# Values estimated by a neural network for real and hypothetical materials (not calculations)

amorphous TiO₂-WO₃-Ga₂O₃-GeO₂ (molar ratio 52.2:25:8.7:14.1) by ML-r2SCAN+rVV10 (remark: a learned potential made the glass) -> mass density (ρ) 4.69 g/cm³
amorphous Si75Ti22Al3 oxide by ML-r2SCAN+rVV10 (remark: a learned potential made the glass) -> mass density (ρ) 2.44 g/cm³
amorphous Al₀.₆₈Si₀.₃₂O₁.₂₉N₀.₂₅ by ML-r2SCAN+rVV10 (remark: a learned potential made the glass) -> mass density (ρ) 2.95 g/cm³
amorphous Si₀.₃₃Hf₀.₃₃Mg₀.₂₅Sr₀.₀₉O₀.₇₆N₀.₆ by ML-r2SCAN+rVV10 (remark: a learned potential made the glass) -> mass density (ρ) 5.65 g/cm³
amorphous Se₄₄As₂₈In₂₈ by ML-r2SCAN+rVV10 (remark: a learned potential made the glass) -> mass density (ρ) 5.33 g/cm³
amorphous Ta₂O₅-Al₂O₃-GeO₂ (molar ratio 51.8:23.7:24.6) by ML-r2SCAN+rVV10 (remark: a learned potential made the glass) -> mass density (ρ) 6.21 g/cm³
amorphous As46Sb16Te38 by ML-r2SCAN+rVV10 (remark: a learned potential made the glass) -> mass density (ρ) 5.49 g/cm³
amorphous La61Al24Hf15 oxide by ML-r2SCAN+rVV10 (remark: a learned potential made the glass) -> mass density (ρ) 6.16 g/cm³
amorphous Ti₇₃Al₂₃P₄ by ML-r²SCAN (remark: a learned potential made the glass) -> mass density (ρ) 4.20 g/cm³
amorphous ZrO₂-Ta₂O₅ (molar ratio 95.8:4.2) by ML-r2SCAN+rVV10 (remark: a learned potential made the glass) -> mass density (ρ) 5.78 g/cm³
amorphous As54Ge15Se31 by ML-r2SCAN+rVV10 (remark: a learned potential made the glass) -> mass density (ρ) 4.59 g/cm³
amorphous La₂O₃-HfO₂-BaO (molar ratio 88.7:7.5:3.8) by ML-r2SCAN+rVV10 (remark: a learned potential made the glass) -> mass density (ρ) 6.31 g/cm³
amorphous Al43Ni41Nb16 oxide by ML-r2SCAN+rVV10 (remark: a learned potential made the glass) -> mass density (ρ) 4.33 g/cm³
amorphous Si₇₀Co₂₀Ti₆Ta₄ by ML-r²SCAN (remark: a learned potential made the glass) -> mass density (ρ) 5.27 g/cm³
amorphous ZrO₂-HfO₂-GeO₂-TiO₂ (19 mol% HfO₂, 14 mol% GeO₂ and 12 mol% TiO₂, balance ZrO₂) by ML-r2SCAN+rVV10 (remark: a learned potential made the glass) -> mass density (ρ) 5.95 g/cm³
amorphous Bi₀.₄₃La₀.₃₈Mg₀.₁₉O₁.₂N₀.₁₃ by ML-r2SCAN+rVV10 (remark: a learned potential made the glass) -> mass density (ρ) 6.80 g/cm³
amorphous Al₂O₃-K₂O (molar ratio 75:25) by ML-r2SCAN+rVV10 (remark: a learned potential made the glass) -> mass density (ρ) 2.64 g/cm³
amorphous Ge18Si19As4Se59 by ML-r2SCAN+rVV10 (remark: a learned potential made the glass) -> mass density (ρ) 3.86 g/cm³
amorphous Al72As22B6 oxynitride with 28% N by ML-r2SCAN+rVV10 (remark: a learned potential made the glass) -> mass density (ρ) 3.54 g/cm³
amorphous Hf₀.₅P₀.₃₁Ca₀.₁₉O₁.₆₁N₀.₂₄ by ML-r2SCAN+rVV10 (remark: a learned potential made the glass) -> mass density (ρ) 6.09 g/cm³
amorphous ZrO₂-WO₃-Al₂O₃ (molar ratio 52:35:13) by ML-r2SCAN+rVV10 (remark: a learned potential made the glass) -> mass density (ρ) 5.37 g/cm³
amorphous WO₃-B₂O₃-Al₂O₃-MgO (molar ratio 84.6:6:3.8:5.5) by ML-r2SCAN+rVV10 (remark: a learned potential made the glass) -> mass density (ρ) 4.99 g/cm³
amorphous Ta₀.₈₁P₀.₁₉O₁.₄₇N₀.₆₉ by ML-r2SCAN+rVV10 (remark: a learned potential made the glass) -> mass density (ρ) 7.41 g/cm³
amorphous HfO₂-K₂O-ZrO₂-Al₂O₃ (molar ratio 53.2:17.1:20.3:9.5) by ML-r2SCAN+rVV10 (remark: a learned potential made the glass) -> mass density (ρ) 6.17 g/cm³